Estimated by a model fitted to DFT

Ni<sub>2</sub>Ge(100) grown on SrCeN<sub>2</sub>(10-14); ML-r2SCAN+rVV10 (remark: this method failed a lab check: work of separation); work of separation 2.4 J m-2
LaS(100) grown on ScS(100); ML-r2SCAN+rVV10; work of separation 0.6 J m-2
ThN(100) grown on Sr<sub>2</sub>Ru<sub>3</sub>O<sub>10</sub>(10-1); ML-r2SCAN+rVV10; work of separation 5.3 J m-2
tetragonal YSi<sub>2</sub>(001) grown on LiBr(100); ML-r2SCAN+rVV10 (remark: this method failed a lab check: work of separation); work of separation 0.4 J m-2
ThNi<sub>2</sub>(10-10) grown on CdZnTe<sub>2</sub>(100) [zincblende (110)]; ML-r2SCAN+rVV10 (remark: this method failed a lab check: work of separation); work of separation 1.8 J m-2
Ni(100) grown on NaLuS<sub>2</sub>(0001); ML-r2SCAN+rVV10 (remark: this method failed a lab check: work of separation); work of separation 0.5 J m-2
LaRh<sub>2</sub>(110) grown on SiGe(110); ML-r2SCAN+rVV10 (remark: this method failed a lab check: work of separation); work of separation 3.4 J m-2
Pt(111)/TiAl-ended Ti<sub>3</sub>AlC(111) stack; ML-r2SCAN+rVV10 (remark: this method has passed no lab check, and failed one on pairs that react); work of separation 5.9 J m-2
Ti<sub>2</sub>GaC(0001) grown on V<sub>3</sub>S(110); ML-r2SCAN+rVV10; work of separation 3.8 J m-2
P4/nmm Bi2OS2(001) on Fd-3m Ge(110); ML-r2SCAN+rVV10; work of separation 0.5 J m-2
NbGe<sub>2</sub>(10-11) grown on trigonal SiO<sub>2</sub>(10-10); ML-r2SCAN+rVV10 (remark: this method failed a lab check: work of separation); work of separation 2 J m-2
Sb<sub>2</sub>Te<sub>2</sub>Se(0001) grown on SrF<sub>2</sub>(111); ML-r2SCAN+rVV10; work of separation 0.3 J m-2
Ba<sub>2</sub>HfS<sub>4</sub>(110) grown on CuInSe<sub>2</sub>(101); ML-r2SCAN+rVV10; work of separation 0.7 J m-2
V<sub>2</sub>AlC(0001) grown on AlSb(111)B; ML-r2SCAN+rVV10 (remark: this method failed a lab check: work of separation); work of separation 3.3 J m-2
I4/mmm MoSi2(001) on R-3c IrF3(10-11); ML-r2SCAN+rVV10 (remark: this method failed a lab check: work of separation); work of separation 3.1 J m-2
ScAs(100) grown on hexagonal Co(10-10); ML-r2SCAN+rVV10; work of separation 2.6 J m-2
TiSe<sub>2</sub>(0001) grown on BaSiF<sub>6</sub>(11-20); ML-r2SCAN+rVV10 (remark: this method failed a lab check: work of separation); work of separation 0.2 J m-2
CaZrO<sub>3</sub>(001) grown on NaInS<sub>2</sub>(10-14); ML-r2SCAN+rVV10; work of separation 0.7 J m-2
TaSi<sub>2</sub>(10-10) grown on LuPd(100); ML-r2SCAN+rVV10; work of separation 3.4 J m-2
CuAl<sub>2</sub>(211) grown on ScNiBi(110); ML-r2SCAN+rVV10 (remark: this method failed a lab check: work of separation); work of separation 2 J m-2
Fe(110)/Ta<sub>2</sub>B(101) stack; ML-r2SCAN+rVV10 (remark: this method has passed no lab check, and failed one on pairs that react); work of separation 4.8 J m-2
PtO<sub>2</sub>(100) grown on NaI(100); ML-r2SCAN+rVV10; work of separation 0.9 J m-2
TiAl<sub>3</sub>(101) grown on Zr<sub>2</sub>Ni(211); ML-r2SCAN+rVV10; work of separation 3.9 J m-2
Fm-3m ThN(111) on P63/mmc CaIn2P2(0001); ML-r2SCAN+rVV10 (remark: this method failed a lab check: work of separation); work of separation 2 J m-2
TiAl(101) on PtSi(210) (MnP structure); ML-r2SCAN+rVV10 (remark: this method has passed no lab check, and failed one on pairs that react); work of separation 3.1 J m-2
I41md NbAs(101) on Pm-3m TmIn3(111); ML-r2SCAN+rVV10; work of separation 2 J m-2
HfRu(100) grown on AgI(100); ML-r2SCAN+rVV10 (remark: this method failed a lab check: work of separation); work of separation 2.1 J m-2
F-43m GaAs(110) on Pm-3m Ca3SnO(110); ML-r2SCAN+rVV10; work of separation 1 J m-2
Cmcm HfGe2(021) on Fm-3m Pd(110); ML-r2SCAN+rVV10; work of separation 4 J m-2
Pd(001)/Nb<sub>2</sub>O<sub>5</sub>(111) stack; ML-r2SCAN+rVV10 (remark: this method failed a lab check: a work of adhesion's change between two substrates); work of separation 1.1 J m-2
Cu(111) grown on NbIr(100); ML-r2SCAN+rVV10; work of separation 3.8 J m-2
I4/mmm Ba2PbO4(110) on R3m GeTe(11-20); ML-r2SCAN+rVV10; work of separation 0.8 J m-2